Neural-network predictions for known or invented materials.

ML-DFT-r2SCAN predicts that SrScGaAl [F-43m] has an interband ε2 (2 eV) of 23.8.

ML-DFT-r2SCAN gives LaIr2Au4 [I4/mmm] an interband ε2 (2 eV) of 18.5.

ML-DFT-r2SCAN gives BaScGa [Amm2] an interband ε2 (2 eV) of 16.0.

ML-DFT-r2SCAN gives BaScAlCo8Pt [C2] an interband ε2 (2 eV) of 20.9.

ML-DFT-r2SCAN predicts that Ti2TaZn6 [P6/mmm] has an interband ε2 (2 eV) of 17.7.

ML-DFT-r2SCAN gives AcAu10Ge [Pmmm] an interband ε2 (2 eV) of 13.8.

ML-DFT-r2SCAN gives SrAg4Al2 [I4/mmm] an interband ε2 (2 eV) of 18.6.

ML-DFT-r2SCAN gives Ba2In6PdPt [Amm2] an interband ε2 (2 eV) of 16.9.

ML-DFT-r2SCAN gives Ti3ScO [Cmcm] an interband ε2 (2 eV) of 22.7.

ML-DFT-r2SCAN gives Ca2IrMg8 [P4/mmm] an interband ε2 (2 eV) of 11.5.

ML-DFT-r2SCAN gives MgHfRuIn [F-43m] an interband ε2 (2 eV) of 15.1.

ML-DFT-r2SCAN predicts that TiCu2Sn [Fm-3m] has an interband ε2 (2 eV) of 14.7.

ML-DFT-r2SCAN gives CaNiAl [P-6m2] an interband ε2 (2 eV) of 12.4.

ML-r2SCAN+rVV10 predicts that CuAu3Te4 [C2/m] has an interband ε2 (2 eV) of 9.9.

ML-DFT-r2SCAN predicts that Tc3Sn [I-42m] has an interband ε2 (2 eV) of 37.1.

ML-DFT-r2SCAN predicts that Co3Ni2Rh2 [C2/m] has an interband ε2 (2 eV) of 28.6.

ML-DFT-r2SCAN predicts that AuAl5Si4 [Pmm2] has an interband ε2 (2 eV) of 21.2.

ML-DFT-r2SCAN predicts that Te2Ni3Al5 [Cmc2_1] has an interband ε2 (2 eV) of 15.1.

ML-DFT-r2SCAN gives Ce5Ni2Ge [I4/mcm] an interband ε2 (2 eV) of 21.9.

ML-DFT-r2SCAN predicts that Ag9In2Bi [P4/mmm] has an interband ε2 (2 eV) of 10.2.

ML-DFT-r2SCAN gives Y2Pd3Ge5 [Ibam] an interband ε2 (2 eV) of 19.5.

ML-DFT-r2SCAN predicts that PdRh6Zn5 [Cmmm] has an interband ε2 (2 eV) of 17.7.

ML-DFT-r2SCAN gives Au2TaSi [P4mm] an interband ε2 (2 eV) of 22.6.

ML-DFT-r2SCAN gives Sc4MgIr2Ga [R-3m] an interband ε2 (2 eV) of 11.0.

ML-DFT-r2SCAN predicts that Au2Ta12N11 [Pm] has an interband ε2 (2 eV) of 22.0.

ML-DFT-r2SCAN gives Y2Ir3AuP4 [C2/m] an interband ε2 (2 eV) of 13.2.

ML-DFT-r2SCAN predicts that Pd6Sc5In [Cmmm] has an interband ε2 (2 eV) of 5.50.

ML-DFT-r2SCAN predicts that Sr2ZnAl7 [P-4m2] has an interband ε2 (2 eV) of 32.6.

ML-DFT-r2SCAN predicts that Sc6Pd5Sb [Cmmm] has an interband ε2 (2 eV) of 7.6.

ML-DFT-r2SCAN gives ZnMnCu6 [P4/mmm] an interband ε2 (2 eV) of 12.0.

ML-DFT-r2SCAN predicts that CaYAu2Ga4 [Amm2] has an interband ε2 (2 eV) of 26.0.

ML-DFT-r2SCAN predicts that Ge5Zn6Ga [Immm] has an interband ε2 (2 eV) of 27.0.